## monoclinic Sr3Ca3Sn2Te4S4 (space group No. 4), at T = 300 K
ML-r²SCAN+rVV10 results
50% quantile of the κL-weighted phonon frequency distribution: 35.7 cm⁻¹

## hexagonal Hf5V3O13 (space group No. 176)
ML-r²SCAN results
mean phonon frequency: 355 cm⁻¹